Estimates for ideal, clean interfaces

{"formula": "tetragonal BaSrTi2O6 (100) [perovskite (110)] with a hexagonal NbAu2 (10-10) overlayer", "xc": "ML-r²SCAN+rVV10", "remark": "this method failed a lab check: work of separation", "work of separation per unit area [J m⁻²]": 2.21}
{"formula": "hexagonal K3Sb (0001) with a tetragonal Ba2TiSi2O8 (110) overlayer", "xc": "ML-r²SCAN+rVV10", "work of separation per unit area [J m⁻²]": 1.08}
{"formula": "rock-salt MgO (100) with a rhombohedral CaCO3 (10-14) overlayer", "xc": "ML-r²SCAN+rVV10", "work of separation per unit area [J m⁻²]": 0.66}
{"formula": "tetragonal CuAl2 (110) with a tetragonal TiAl3 (112) overlayer", "xc": "ML-r²SCAN+rVV10", "work of separation per unit area [J m⁻²]": 2.56}